MoSi3 (molybdenum silicide) [P4_2/mnm], (100) surface | an ML model of the study of adsorption in HSE06+D4 (starting from r2SCAN+rVV10's structures) | adsorption energy ΔE_O calculated with HSE06+D4: -1.20 eV
LiAmSe2 (lithium americium selenide) [R-3m], (11-20) surface | an ML model of the study of adsorption in HSE06+D4 (starting from r2SCAN's structures) | adsorption energy ΔE_O calculated with HSE06+D4: 1.01 eV
Cr2NiB [P63/mmc], (10-10) surface | ML-RPBE | OH adsorption energy (RPBE): -0.78 eV
Mn3Cr2 [Pnma], (001) surface | ML-BEEF-vdW, on RPBE's structures | O adsorption energy (BEEF-vdW): -1.68 eV